## CsHgF3 (100) [Pm-3m] on ZnTe (110) [F-43m]
ML-r²SCAN+rVV10 with HSE06 band edges results
valence offset (film less substrate): -1.89 eV

## amorphous As69Zn31 oxide
ML-r²SCAN+rVV10 results
remark: a learned potential made the glass
Young's modulus: 54 GPa

## crystalline Nb3W on amorphous HfSiO4
ML-DFT-r2SCAN results
remark: a learned potential made the glass; this method failed a lab check
effective work function: 4.12 eV

## ScRu/GaP (001) interface
ML-DFT-r2SCAN results
interface energy: -0.58 J/m²

## LiAgTe (P4/nmm)
ML-r²SCAN+rVV10 results
formation energy: -0.61 eV/atom

## In0.0625Ga0.9375P/In0.0625Al0.0625Ga0.875As heterojunction on a (110) Cd0.1875Mg0.8125S substrate
ML-HSE06 + SOC results
remark: this method failed a lab check
hole barrier from the first layer into the second: -0.34 eV

## Al4Rh3Ru (Im-3m)
ML-DFT-PBEsol results
resistivity at 300 K: 3.80 μΩ cm

## C20H10ClBrBi2O (P-1)
ML-r²SCAN+rVV10 results
formation energy: -0.03 eV/atom

## Ge2Nb9Se6 (P-62m)
ML-DFT-r2SCAN results
bulk modulus: 98 GPa

## Ni5Zr5Ga6 (Amm2), (120) surface
ML-DFT-r2SCAN results
surface energy: 1.87 J/m2

## Ba0.5Sr0.5Sn0.25Ti0.75O3/Ca0.5Pb0.5Hf0.25Ge0.75O3 on SrTiO3(001)
an ML model of a dielectric-dependent hybrid + SOC results
remark: this method failed a lab check
electron barrier from the first layer into the second: 0.97 eV

## YPS4 (P21/c), (11-1) surface
ML-DFT-r2SCAN results
surface energy: 0.14 J/m2